ML-DFT-r2SCAN predicts that the (001) facet of B4 H1 Li2 N5 (Pnma, No. 62) has an ionization potential of 4.70 eV.
ML-DFT-r2SCAN gives the (211) facet of Cr1 Pd1 Ta6 (Pm-3, No. 200) a work function of 4.03 eV.
ML-r2SCAN+rVV10 gives SrMgBi2 (I4/mmm) a shear modulus of 24.6 GPa.
ML-r2SCAN+rVV10 gives the I4/mmm Y2BiO2(101)/Fd-3m Si(110) interface, fit 4 (remark: this method failed a lab check) a work of separation of 1.53 J/m².
ML-DFT-r2SCAN gives ordered Ba0.8Sr0.2O2 (I4/m, No. 87) a shear modulus of 40.5 GPa.
ML-DFT-r2SCAN gives amorphous Mg0.56Si0.44O1.44 (remark: a learned potential made the glass) a static dielectric constant of 7.46.
ML-r2SCAN+rVV10 predicts that the Cmcm Hf3AlN(021)/F-43m InP(110) interface (remark: this method failed a lab check) has a work of separation of 2.49 J/m².
ML-DFT-r2SCAN gives Al1 Cr3 Te6 (P-31c, No. 163) a formation energy of -0.43 eV per atom.
ML-r2SCAN+U gives a neutral O vacancy in ZrTaNbO5 (R-3) (O-rich) a formation energy of 6.10 eV.
ML-r2SCAN+rVV10 with HSE06 band edges predicts that N_Se in Ge1 Se2 (C2, No. 5) (at the allowed chemical potentials that minimize its formation energy) (remark: further charges may be stable) has a formation energy with Fermi level in mid gap of 2.53 eV.
ML-DFT-HSE06 predicts that I4 Nb2 S3 (P-1, No. 2) has a predicted band gap of 1.75 eV.
ML-DD-r2SCANH with spin-orbit coupling predicts that As7 Ge1 Mg2 P1 Si7 (C2, No. 5) has a predicted band gap of 1.69 eV.
ML-r2SCAN+U predicts that CsRbAs2P4O14 (Pmn21) has a bulk modulus of 24.6 GPa.
ML-DFT-r2SCAN gives the (011) surface of SrMgSn2 (Pmn21) a work function of 3.23 eV.
ML-r2SCAN+rVV10 with HSE06 band edges gives TiN(001) on Ta3N5(110) (pseudobrookite structure) an electron barrier of 0.24 eV.
ML-DFT-HSE06 predicts that Rb2GeBr4 (Ama2) has a predicted band gap of 3.80 eV.
ML-DFT-r2SCAN gives the (110) facet of Ga1 Na1 Te2 (I4/mcm, No. 140) an ionization potential of 4.09 eV.
ML-r2SCAN+rVV10 with HSE06 band edges predicts that Ag_Cd in Be1 Ca2 Cd2 Te6 Tl2 (P3, No. 143) (at the allowed chemical potentials that minimize its formation energy) (remark: further charges may be stable) has a formation energy with Fermi level in mid gap of -0.29 eV.
ML-r2SCAN+rVV10 gives the Fm-3m TbAs(100)/Pnma TiSi(001) interface, fit 2 (remark: this method failed a lab check) a work of separation of 1.44 J/m².
ML-r2SCANh predicts that Cu2 Se4 Si1 Sn1 (P3121, No. 152) has a static dielectric constant of 24.9.
an ML model of the study of adsorption in HSE06 (starting from r2SCAN's structures) gives the (10-1) facet of O12 Pu1 Rb2 Te3 (P21, No. 4) an adsorption energy of OH by HSE06 of 1.28 eV.
ML-r2SCAN+U gives Cr1 O6 Sb1 Zr1 (P42nm, No. 102) (remark: without LO-TO splitting) a highest zone-center phonon frequency of 791 cm⁻¹.
ML-DFT-r2SCAN predicts that amorphous SiO2/HfO2 with an oxide layer of 75% Tb and 25% Ta (remark: a learned potential made the glass; this method failed a lab check; the HfO2 is largely crystalline) has a threshold shift of -0.288 V.
ML-r2SCAN with hybrid band edges predicts that amorphous Hf2P2O9 on GaN (remark: a learned potential made the glass; this method failed a lab check) has an electron barrier of 3.41 eV.
an ML model of a dielectric-dependent hybrid + spin-orbit coupling gives a Ca0.5Pb0.5Zr0.5Hf0.5O3/KTaO3 heterostructure (substrate: La0.5Bi0.5AlO3(001)) (remark: this method failed a lab check) a hole barrier from the first layer into the second of 1.46 eV.
ML-r2SCAN+rVV10 with HSE06 band edges predicts that P63/mmc LiNbO2(0001) on R-3c Al2O3(01-12) has a valence offset (film less substrate) of 4.78 eV.
ML-r2SCAN with HSE06's shift gives amorphous As39Se31S30 (remark: a learned potential made the glass; this method failed a lab check) a predicted Tauc gap of 1.75 eV.
ML-DFT-r2SCAN gives the Re2P/Ge(110) metal-semiconductor junction an interface energy of 1.38 J/m².
ML-r2SCAN+rVV10 with HSE06 band edges gives a P3112 V6C5(0001)/P6/mmm Li3N(10-10) Schottky contact (remark: this method failed a lab check) an electron barrier of 0.55 eV.
ML-DFT-r2SCAN gives Al1 Bi1 O3 (Pnma, No. 62) a mean lattice thermal conductivity with one isotope of each element at 300 K by the Boltzmann equation in r2SCAN of 3.6 W/(m K).
ML-DFT-r2SCAN gives a neutral Mg vacancy in MgNi3O6 (C2/m) (Mg-rich) a formation energy of 7.87 eV.
an ML model of a learned potential gives amorphous Ga0.21Si0.1Te0.69 a density of 4.97 g/cm³.